* Pb₂HgCrO₆ [#2], (012) face: ML-r2SCAN+rVV10 surface energy γ 0.4 J m-2